Surrogate-model predictions

tetragonal Sn(101) on trigonal AgScSe$_{2}$(10$\bar{1}$0) was studied in ML-predicted r²SCAN+rVV10 (remark: this method failed a lab check: work of separation), where its interfacial work of separation equals 0.8 J m-2.

fcc Cu(100) on tetragonal GeO$_{2}$(100) was studied in ML-predicted r²SCAN+rVV10 (remark: this method failed a lab check: work of separation), where its interfacial work of separation equals 0.9 J m-2.

Within ML-predicted r²SCAN+rVV10, cubic Co$_{2}$MnSi(110) on trigonal MgO$_{2}$H$_{2}$(0001) (remark: this method failed a lab check: work of separation) is found to have an interfacial work of separation of 0.4 J m-2.

Within ML-predicted r²SCAN+rVV10, tetragonal Hf$_{5}$Te$_{4}$(110) on rhombohedral CaPdF$_{6}$(01$\bar{1}$2) (remark: this method failed a lab check: work of separation) is found to have an interfacial work of separation of 3 J m-2.

face-centered cubic Au(111) on cubic perovskite SrMnO$_{3}$(111) was studied in ML-predicted r²SCAN+rVV10 (remark: this method failed a lab check: work of separation), where its interfacial work of separation equals 1.1 J m-2.

Within ML-predicted r²SCAN+rVV10, monoclinic TaSb$_{2}$(10$\bar{1}$) on hexagonal Mg(10$\bar{1}$0) is found to have an interfacial work of separation of 1.1 J m-2.

P4/mbm Ta3B2(100) on I41/amd HfSiO4(100) was studied in ML-predicted r²SCAN+rVV10 (remark: this method failed a lab check: work of separation), where its interfacial work of separation equals 2 J m-2.

cubic ScPt(110) on hexagonal AlN(10$\bar{1}$0) was studied in ML-predicted r²SCAN+rVV10 (remark: this method failed a lab check: work of separation), where its interfacial work of separation equals 2 J m-2.

B1 CdO(100) on tetragonal AgTcO$_{4}$(001) was studied in ML-predicted r²SCAN+rVV10, where its interfacial work of separation equals 0.5 J m-2.

Within ML-predicted r²SCAN+rVV10, P63/mmc LaSeF(0001) on Fm-3m Cs2TeCl6(111) is found to have an interfacial work of separation of 0.3 J m-2.

Within ML-predicted r²SCAN+rVV10, CrSi2-type TaGe$_{2}$(10$\bar{1}$0) on cubic TmAu(110) is found to have an interfacial work of separation of 2.8 J m-2.

Im-3m Na(100) on Fd-3m MgCu2(100) was studied in ML-predicted r²SCAN+rVV10, where its interfacial work of separation equals 1.2 J m-2.

Within ML-predicted r²SCAN+rVV10, hexagonal YSi$_{2}$(10$\bar{1}$0) on tetragonal TiAlN$_{2}$(001) [rock salt (100)] is found to have an interfacial work of separation of 2.6 J m-2.

trigonal ZrS$_{2}$(0001) on half-Heusler HoNiSb(110) was studied in ML-predicted r²SCAN+rVV10, where its interfacial work of separation equals 1.1 J m-2.

Cu3Au-type NbIr$_{3}$(111) on cubic YP(100) was studied in ML-predicted r²SCAN+rVV10, where its interfacial work of separation equals 2.7 J m-2.

monoclinic MoO$_{2}$(100) on cubic NaF(100) was studied in ML-predicted r²SCAN+rVV10 (remark: this method failed a lab check: work of separation), where its interfacial work of separation equals 0.7 J m-2.

Within ML-predicted r²SCAN+rVV10, Fm-3m Cu(111) on C2/c Nb2O5(001) (remark: this method failed a lab check: work of separation) is found to have an interfacial work of separation of 0.8 J m-2.

cubic SrZrO$_{3}$(100) on orthorhombic RuSb$_{2}$(010) was studied in ML-predicted r²SCAN+rVV10, where its interfacial work of separation equals 0.6 J m-2.

tetragonal NbPd$_{3}$(001) on cubic Laves phase MgCu$_{2}$(110) was studied in ML-predicted r²SCAN+rVV10, where its interfacial work of separation equals 3.5 J m-2.

body-centered cubic Li(100) on orthorhombic Sr$_{2}$Sn(100) was studied in ML-predicted r²SCAN+rVV10 (remark: this method failed a lab check: work of separation), where its interfacial work of separation equals 0.8 J m-2.

Within ML-predicted r²SCAN+rVV10, P63/m Nb3Se4(10-10) on P63/mmc Co(10-10) is found to have an interfacial work of separation of 1.7 J m-2.

Within ML-predicted r²SCAN+rVV10, cubic BaNbO$_{3}$(100) on tetragonal ZnGa$_{2}$Se$_{4}$(001) (remark: this method failed a lab check: work of separation) is found to have an interfacial work of separation of 1.8 J m-2.

Within ML-predicted r²SCAN+rVV10, tetragonal TaRu(111) on orthorhombic Sr$_{2}$PdO$_{3}$(001) (remark: this method failed a lab check: work of separation) is found to have an interfacial work of separation of 2.9 J m-2.

the Zr-terminated SrZrO$_{3}$(101)/Mo(110) interface was studied in ML-predicted r²SCAN+rVV10 (remark: this method failed a lab check: a work of adhesion's change between two substrates), where its interfacial work of separation equals 1.7 J m-2.